The numbers that follow are not calculations or measurements: all are machine-learned estimates of what the specified method would give. Some random noise has been added.

According to ML-HSE06, the neutral binding energy (referenced to the two isolated neutral defects, positive if pairing is favoured) for the nearest-neighbour pair of an extra Zr atom between lattice sites and an extra S atom between lattice sites in monoclinic HfO2 equals about 5.2 eV.
For reference, the ML-HSE06 pair binding energy for Ta at an interstitial site and the Ga-on-In substitution side by side in In2O3 (remark: all defects neutral) is 1.4 eV.
For the nearest-neighbour configuration of the Cr-on-Si substitution and interstitial Ru in SiGe (F-43m) (remark: all defects neutral), the ML-HSE06 pairwise binding energy is about 1.99 eV.
Q: What is the ML-HSE06 neutral complex binding energy for the Ta_i defect in the first coordination shell of the Al-on-Ge substitution in SiGe, ordered as zinc blende (the real alloy is random)? A: 1.6 eV.
Estimated interstitial binding energy (relative to the existing neutral cluster and a distant neutral interstitial, positive if bound) for the complex formed when a single Au interstitial joins a vacancy whose nearest neighbours include three S in Ge (ML-HSE06): 2.9 eV.
ML-HSE06 predicts the binding energy (neutral pair relative to its separate neutral parts, positive if bound) for monolayer MoS2 containing the O_S substitutional defect and substitutional Pt on the Mo site as nearest neighbours to be -0.05 eV.
ML-HSE06 interstitial binding energy (relative to the existing neutral cluster and a distant neutral interstitial, positive if bound) for interstitial O added to a vacancy with three Zn on neighbouring lattice sites in germanium: about 2.6 eV.
Modelling Ga on the Si sublattice in the interfacial region of amorphous Sc0.9Al0.1O1.5/Si(001) (remark: an idealized interface; a learned potential made the glass) with ML-r2SCAN, one finds that the best-site segregation energy (interface minus semiconductor interior) is about 0.1 eV.
In this work, the pair binding energy (energy of the isolated neutral defects minus that of the neutral pair) for GaN containing the F-on-N substitution and Al at an interstitial site as nearest neighbours at the ML-HSE06 level is 0.50 eV.
The ML-HSE06 value of the binding energy (neutral pair relative to its separate neutral parts, positive if bound) for one Mn atom in place of a host Ge atom directly beside La substituting for Si in SiGe, ordered as zinc blende (the real alloy is random) is 1.6 eV.
For reference, the ML-r2SCAN segregation energy (energy change on moving the dopant from inside the semiconductor to its most stable interface site) for Be at a site normally held by Si at the interface of LaCu2 on Si(001) (remark: an idealized interface) is -2.1 eV.
The ML-HSE06 prediction for the complex binding energy (sum of the two neutral formation energies minus that of the neutral pair) of substitutional Si on the Ge site immediately neighbouring Re on the Ge sublattice in Ge (Fd-3m) is 0.3 eV.
Going by ML-HSE06, the pairwise binding energy for the N_i defect and the S-on-Ge substitution on neighbouring sites in Ge (remark: all defects neutral) should be 2.0 eV.
Within the ML-HSE06 approximation, the capture energy (drop in energy on adding one neutral interstitial to the neutral cluster) for the Na_i defect trapped by a vacancy whose nearest neighbours include one C in silicon takes the value 2.9 eV.
Here the neutral-pair binding energy for a single Mn interstitial next to the As-on-O substitution in La2O3 is given by ML-HSE06 as 3.5 eV.
The table lists the ML-r2SCAN relaxed interfacial work of separation for a layer of Y(0001) on a substrate of δ-MoN-type MoN(10-10) with an amount of N equivalent to 0.83 ML sandwiched between them (remark: not checked against measurements) as about 0.7 J/m2.
